Rough figures, taken from calculations and perturbed at random

## ferroelectric orthorhombic HfO2, complex formed by a zirconium atom occupying a hafnium lattice site and an oxygen vacancy defect
approximate DFT-HSE06 results
binding energy (positive if they attract) (Zr_Hf(0) + v_O(-1) → Zr_Hf–v_O(-1)): 0.05 eV

## 3C-SiC, complex formed by an oxygen atom occupying a carbon lattice site and a carbon vacancy defect
approximate DFT-HSE06 results
binding energy (positive if they attract) (O_C(+2) + v_C(+1) → O_C–v_C(+3)): -0.43 eV